Within ML-r2SCAN meta-GGA, the magnesium phosphide Mg12P5 (P3m1) is found to have a R(633 nm) of 41.8 %.

Within ML-r2SCAN meta-GGA, the Sr-Ir-Ga compound Sr2Ir5Ga4 (Fmmm) is found to have a R(633 nm) of 57.4 %.